crystal  space group  system  functional  remark  result
ZnCoP2O7(51-1)  C2  -  ML-r²SCAN+U  -  surface energy γ 0.87 J/m^2
cubic K2PtCl6 (111)/rhombohedral Al2O3 (01-12)  -  -  ML-r²SCAN+rVV10 with HSE06 band edges  -  VBO (K2PtCl6 relative to Al2O3) -0.02 eV
amorphous Hf73Nb27 oxide  -  -  ML-r²SCAN+rVV10  a learned potential made the glass  Young's modulus 129 GPa
Bi6IrP2Se3  P-1  -  ML-r²SCAN+rVV10  -  predicted E_gap 0.00 eV
Ba2La3Mg7Zr4Sn6  P-4m2  -  ML-r2SCAN  -  ωp 1.90 eV
WTc3  Pm-3m  migration of the Tc vacancy, path: the easiest  ML-r²SCAN on a learned potential's paths  -  migration barrier Em 1.38 eV
amorphous Ge0.38Si0.12As0.18S0.32  -  -  ML-r²SCAN+D3  a learned potential made the glass  ΔEf -0.13 eV/atom
K3Cr(CO3)(AsO4)  C2/c  -  ML-HSE06  -  predicted E_gap 3.81 eV
HfOs/Ga2AsSb (001) stack  -  -  ML-r2SCAN  -  specific interfacial energy 0.93 J/m^2
film of Sb (0001) on graphite-type C (0001)  -  -  ML-r²SCAN+rVV10  this method failed a lab check  reversible work per unit area to separate the interface into two free surfaces 0.29 J/m^2
amorphous As16S84  -  -  ML-r²SCAN+rVV10  a learned potential made the glass  Young's modulus 10.8 GPa
amorphous Ta61Hf39 oxide  -  -  ML-r2SCAN  a learned potential made the glass  zero-frequency dielectric constant 18.3
Na3Sm(PO4)2  C2/m  -  ML-r2SCAN  -  mh 4.5 m_0
film of Pt (001) on Bi2O3 (−101)  -  -  ML-r²SCAN+rVV10  this method failed a lab check  reversible work per unit area to separate the interface into two free surfaces 1.28 J/m^2
CsNbO3/LaSc0.75In0.25O3 heterostructure (substrate: La0.5Bi0.5Al0.25Sc0.75O3(001))  -  -  an ML model of a dielectric-dependent hybrid + SOC  this method failed a lab check  VBO (CsNbO3 relative to LaSc0.75In0.25O3) 0.07 eV
YSc10Te5As7  Amm2  -  ML-r2SCAN  -  electrical resistivity at 300 K 30.5 μΩ-cm